Cu(111) bonded to Ti-terminated CaTiO₃(010) | ML-r2SCAN+rVV10 (remark: this method failed a lab check) | Wad (capped at 2γ_metal): 1.09 J m⁻²
FePd₃ intermetallic (P6₃/mmc, No. 194) | ML-DFT (r2SCAN) | ρλ along the most favorable axis: 13.3 ×10⁻¹⁶ Ω m²
AlGePt₃ (Pm, No. 6) | ML-DFT (r2SCAN) | predicted band gap including spin-orbit coupling: 0.00 eV
SrFeAlP2Se8(SeH)2 (C2/c) | ML-r2SCAN+U and HSE06 | RI: 2.42